Properties predicted by machine learning:

With ML-PBEsol + spin-orbit coupling, we obtain for VCr2 (Fd-3m) a ρ(300 K) of 29 μΩ-cm.
Calculations on WNbO₅ (P2₁2₁2₁, orthorhombic) with ML-r2SCAN+U yield an effective mass of electrons of 1.3 mₑ.
With ML-r2SCAN, we obtain for the (11-20) surface of HgZnTeSe (R3m, rhombohedral) an ionization potential (IP) of 5.4 eV.
With ML-r2SCAN+rVV10, we obtain for CsCuCl₃ (Pbcn, orthorhombic) a hole eff. mass of 6 mₑ.
Calculations on PN₉S (P2₁/c, monoclinic) with ML-r2SCAN+rVV10 yield an effective mass of electrons of 6 mₑ.
Calculations on the (10-4) surface of C₃H₃N₃O₂ (P2₁/c, monoclinic) (from the bulk band edges) with ML-r2SCAN+rVV10 yield an ionization potential (IP) of 6.6 eV.
Calculations on Cs₃Na₅(SeH)₄I₄ (R3m, rhombohedral) with ML-r2SCAN+rVV10 yield an enthalpy of formation of -1.1 eV per atom.
Calculations on BiSc3F6 (Cmcm) with ML-r2SCAN+rVV10 yield a predicted bandgap energy of 0.0 eV.